Q: What does ML-RPBE give for a FeY₃O₆(110) slab (space group #36)?
A: The E_ads(H) from RPBE is 0.01 eV.

Task: estimate the ML-HSE06 result for a PtRaS₂(110) slab (space group #63) (from the bulk band edges).
Answer: ionization energy 3.57 eV

Q: What does ML-r2SCAN+rVV10 give for the (11-20) surface of Mg3TaS4 (space group P63/mmc)?
A: The ionization energy is 3.67 eV.

Q: What does ML-r2SCAN+rVV10 with HSE06 band edges give for B₆P(011̄2) on rhombohedral Ga₂O₃(0001)?
A: The valence band offset Ev(film) − Ev(substrate) is 2.88 eV.

Q: What does ML-r2SCAN give for a SnPd₃Mg₂(112̄0) slab (space group #164)?
A: The work function φ is 4.26 eV.

Task: estimate the ML-G0W0 with spin-orbit coupling result for ordered SnSe₀.₁₂₅S₀.₈₇₅ (space group #146).
Answer: estimated bandgap energy 1.69 eV

Task: estimate the ML-r2SCAN with HSE06 band edges result for a F substitutional on O in Pd₂La₂O₅ (space group #84) (in the growth environment that most promotes this defect) (remark: further charges may be stable).
Answer: energy of defect formation with the Fermi level at the gap centre 1.08 eV

Q: What does ML-r2SCAN+rVV10 with HSE06 band edges give for the Sc(0001)/single-layer HfSe₂ junction (remark: this method failed a lab check)?
A: The ΦBn is 0.16 eV.

Task: estimate the ML-HSE06 + spin-orbit coupling result for In₀.₁₂₅Al₀.₈₇₅As/In₀.₁₈₇₅Al₀.₃₁₂₅Ga₀.₅As, (001) orientation, at the in-plane lattice constant of GaAs (remark: this method failed a lab check).
Answer: conduction band offset Ec(second layer) − Ec(first layer) -0.01 eV

Q: What does ML-r2SCAN give for Ga₂Cu₂MgLa (space group #164)?
A: The bulk modulus B0 is 81 GPa.

Task: estimate the ML-r2SCAN with HSE06 band edges result for a Cr substitutional on Ga in ordered Sc₀.₂₅Ga₀.₇₅N (space group #8) (in the growth environment that most promotes this defect) (remark: further charges may be stable).
Answer: energy of defect formation with the Fermi level at the gap centre 0.74 eV

Task: estimate the ML-r2SCAN+rVV10 result for Sn₆InSe₈ (space group #60).
Answer: ΔEf -0.45 eV per atom

Task: estimate the ML-r2SCAN+rVV10 result for BeTe(110) on top of Rb₂O(100) (remark: this method failed a lab check).
Answer: interface separation energy 0.32 J/m^2

Task: estimate the ML-r2SCAN with HSE06 band edges result for Mg on Ga's site in GaSb3P4 (space group Pmn21) (in the growth that favours it most) (remark: further charges may be stable).
Answer: energy of defect formation with the Fermi level at the gap centre 0.44 eV

Task: estimate the ML-HSE06 with spin-orbit coupling where it matters, averaged at 300 K, over all directions result for Ca3PbO4 (space group Fmm2).
Answer: ⟨mh*⟩ (HSE06) 0.298 m_0

Task: estimate the ML-r2SCAN+rVV10 with HSE06 band edges result for monolayer MoSSe (S side down) on In(101) (remark: this method failed a lab check).
Answer: ΦBn 0.18 eV

Task: estimate the ML-r2SCAN+rVV10 result for AgMg(110) on C(0001) (graphite structure) (remark: this method failed a lab check).
Answer: work of interfacial separation per unit area 0.35 J/m^2

Q: What does ML-r2SCAN and r2SCAN+rVV10 give for DyCsS₂ (space group #194)?
A: The optical dielectric constant is 4.68.

Q: What does ML-r2SCAN with HSE06 band edges give for ScZn/AlGaN₂(0001) (remark: this method failed a lab check)?
A: The ΦBn is 1.24 eV.

Q: What does ML-r2SCAN+rVV10 give for amorphous Pb71Hf29 oxide (remark: a learned potential made the glass)?
A: The ρ is 8.53 g/cc.

Q: What does ML-HSE06 + spin-orbit coupling give for In₀.₄₃₇₅Ga₀.₅₆₂₅As₀.₉₃₇₅P₀.₀₆₂₅/Hg₀.₅Cd₀.₅Se₀.₆₂₅Te₀.₃₇₅, (001) orientation, at the in-plane lattice constant of InP (remark: this method failed a lab check)?
A: The conduction band offset Ec(second layer) − Ec(first layer) is -0.33 eV.

Task: estimate the ML-PBEsol result for HgCeRbO₃ (space group #38).
Answer: ΔEf -2.03 eV per atom

Q: What does ML-r2SCAN with HSE06's shift give for amorphous Si72Al23Zn5 oxide (remark: a learned potential made the glass; this method failed a lab check)?
A: The estimated Eg (Tauc) is 6.17 eV.

Q: What does ML-r2SCAN, quasi-harmonic to first order give for B2 ZnZr?
A: The direction-averaged linear expansion coefficient αL(300 K) computed with the r2SCAN functional is 9.5 ppm/°C.

Task: estimate the ML-r2SCAN+rVV10 result for monolayer ZrS3 on Pb(100).
Answer: unrelaxed work of adhesion 0.36 J/m^2

Task: estimate the ML-r2SCAN+rVV10 with HSE06 band edges result for F-43m ZnS(110) on Cmce Ba5Sb4(001).
Answer: valence band offset Ev(film) − Ev(substrate) -2.42 eV

Q: What does ML-r2SCAN+rVV10 give for a NbAl₃₁O₄₈(112̄3) slab (space group #146)?
A: The ionization energy is 3.73 eV.

Task: estimate the ML-r2SCAN+rVV10 with HSE06 band edges result for TiO₂(101) [I4₁/amd] on BeS(110).
Answer: valence band offset Ev(film) − Ev(substrate) -2.19 eV

Q: What does ML-r2SCAN+rVV10 with HSE06 band edges give for a Cr substitutional on Sn in Sn₂CdBeAs₄ (space group #82) (remark: further charges may be stable)?
A: The transition level ε(0/−) measured from the VBM is 0.44 eV.

Task: estimate the ML-HSE06 result for CoY₆Te₅ (space group #12).
Answer: estimated bandgap energy 0.00 eV

Task: estimate the ML-r2SCAN with HSE06 band edges result for RhPb₂/diamond(100) (remark: this method failed a lab check).
Answer: ΦBn 4.39 eV

Q: What does ML-r2SCAN+rVV10 give for non-crystalline Nb₀.₄Lu₀.₃₁Al₀.₂₉O₁.₉ (remark: a learned potential made the glass)?
A: The ρ is 5.75 g/cc.